Approximate values: calculated results with some random noise added.

Turning to a cubic GaN(110)/cubic LaAlO3(110) stack, the approximate r2SCAN+rVV10 with HSE06 band edges barrier height for holes going from GaN to LaAlO3 amounts to about 1.70 eV.
Applied to a monoclinic LaTaO4(100)/tetragonal CuGaSe2(110) stack, approximate r2SCAN+rVV10 with HSE06 band edges gives the barrier height for holes going from LaTaO4 to CuGaSe2 as -2.64 eV.
Within the approximate r2SCAN+rVV10 with HSE06 band edges approximation, the barrier height for holes going from AlPO4 to TlF for a trigonal AlPO4(10-10)/orthorhombic TlF(100) stack takes the value -6.6 eV.
At the approximate r2SCAN+rVV10 with HSE06 band edges level, the barrier height for holes going from GaAs to Ga7Te10 for a cubic GaAs(110)/rhombohedral Ga7Te10(01-12) stack is about 0.14 eV.
Property: barrier height for holes going from MnPS3 to C; system: a monoclinic MnPS3(001)/cubic C(100) stack; approximate r2SCAN+rVV10 with HSE06 band edges value: 0.1 eV.
Applied to a trigonal Ge2As2Te5(0001)/tetragonal ZrO2(101) stack, approximate r2SCAN+rVV10 with HSE06 band edges gives the barrier height for holes going from Ge2As2Te5 to ZrO2 as 3.51 eV.
Turning to R-3c Cr2O3(01-12) on P63mc ZnO(10-10), the approximate r2SCAN+rVV10 with HSE06 band edges barrier height for holes going from Cr2O3 to ZnO amounts to about 0.54 eV.
At the approximate r2SCAN+rVV10 with HSE06 band edges level, the barrier height for holes going from MoS2 to SnSe for a rhombohedral MoS2(0001)/SnSe(100) [Pnma] stack is 0.3 eV.
For a system consisting of Pmmm KAuO2(001) on R-3m Ba3As2O8(01-15), the approximate r2SCAN+rVV10 with HSE06 band edges barrier height for holes going from KAuO2 to Ba3As2O8 is 4.77 eV.
The value we adopt for the approximate r2SCAN+rVV10 with HSE06 band edges barrier height for holes going from HfZrO4 to ScPO4 of a triclinic HfZrO4(110) [baddeleyite (110)]/tetragonal ScPO4(110) stack is 1.19 eV.
Entry for F-43m CdTe(111)B on R3m MoS2(0001): approximate r2SCAN+rVV10 with HSE06 band edges barrier height for holes going from CdTe to MoS2 = about 0.4 eV.
For the barrier height for holes going from CaSnO3 to Na3OCl of a perovskite CaSnO3(100)/antiperovskite Na3OCl(110) stack, approximate r2SCAN+rVV10 with HSE06 band edges yields about -2.90 eV.
Property: barrier height for holes going from Ga2Te5 to PbZrO3; system: I4/m Ga2Te5(121) on Pbam PbZrO3(001); approximate r2SCAN+rVV10 with HSE06 band edges value: about 1.1 eV.
Question: For a cubic ZnSe(100)/cubic KMgF3(100) stack, what is the barrier height for holes going from ZnSe to KMgF3 in approximate r2SCAN+rVV10 with HSE06 band edges? Answer: about 4.42 eV.
Our approximate r2SCAN+rVV10 with HSE06 band edges estimate of the barrier height for holes going from Ca3GeO to MgF2 for an orthorhombic Ca3GeO(001)/tetragonal MgF2(110) stack is 8.44 eV.
Going by approximate r2SCAN+rVV10 with HSE06 band edges, the barrier height for holes going from Ga2AsP to CaSO4 for P-4m2 Ga2AsP(112) [zincblende (110)] on Cmcm CaSO4(001) should be about 3.0 eV.
